Estimates, from a fitted model

Columns: ML-estimated Debye temperature [kelvins]; ML-estimated formation enthalpy [eV atom⁻¹]; ML-estimated elastic modulus [GPa]; ML-estimated bulk modulus B [GPa]; ML-estimated mean atomic volume [Å³]
Sr2CaCu2(YO4)2: 450 -2.81 173 120 13.31
NbV2: 320 -0.09 108 180 15.34
AsW4Si20: 600 -0.18 301 160 14.60
Al2CuRh: 460 -0.69 218 160 13.33
YCu2V2Te2O4: 270 -1.83 91 75 14.99
BaS2P4 (No. 62): 250 -0.82 39.0 26 24.3
KFe2Se2 (No. 139): 210 -0.68 46.3 35 21.6
SrSc2Sb2: 260 -1.06 83 57 27.5
Tm0.9Er0.1: 190 -0.10 70 46 30.2
YPdGe: 300 -1.03 142 110 19.11
Ag5InSe4 (No. 11): 160 -0.26 37.2 48 22.5
K5Cu2Cl9: 190 -1.70 19.5 17 27.6
Ta4Co2C (No. 227): 310 -0.40 287 260 14.01
SbV: 300 -0.22 133 80 18.93
Si6NiGe6: 430 -0.02 133 90 18.65
Ni4Sb4.11Sn7.89: 250 -0.22 102 80 22.0
RuSi0.2Ge0.8 (No. 198): 400 -0.41 221 190 13.92
LaGe2As2: 290 -0.69 101 68 23.2
TlGe2: 160 0.11 41.8 53 23.3
Gd4B2O9: 410 -3.53 148 140 12.73
Y2NiGa8: 330 -0.52 117 80 17.95
Co0.875Rh0.375Ge: 370 -0.31 201 170 13.26
Cs2Eu2V8Rh2O27: 330 -2.42 74 64 15.38
Y2Fe3P6Se15: 210 -0.57 47.0 34 23.3